Predictions of a model fitted to DFT (not first-principles results)

When La3Ni2Ag4 [C2/m] is calculated with ML-r2SCAN, the reflectivity (450 nm) is 52.3 %.
We ran ML-r2SCAN on Y2Os3In [R-3m] and found that its reflectivity (450 nm) is 53.6 %.
We ran ML-r2SCAN on InAgZn4 [C2/m] and found that its reflectivity (450 nm) is 79.8 %.
When HfAg7Sc2 [I4/mmm] is calculated with ML-r2SCAN, the reflectivity (450 nm) is 45.3 %.